{"compound": "Ca3Pt2Sn4(0 1 0) surface", "space_group": "C2/m, No. 12", "method": "an ML model of the study of adsorption in HSE06+D4 (starting from r2SCAN's structures)", "adsorption energy of O by HSE06+D4 [eV]": -1.12}
{"compound": "Cu2GeTeSe2", "space_group": "Imm2", "system": "(101) surface", "method": "ML-RPBE", "adsorption energy of H by RPBE [eV]": -0.03}
{"compound": "Mg2PtGaO6", "space_group": "R3", "system": "(10-11) surface", "method": "ML-RPBE", "adsorption energy of O by RPBE [eV]": 2.56}
{"compound": "LiNb2O5(1 0 1) surface", "space_group": "Cmcm, No. 63", "method": "an ML model of the study of adsorption in HSE06+D4 (starting from r2SCAN's structures)", "adsorption energy of CO by HSE06+D4 [eV]": -1.01}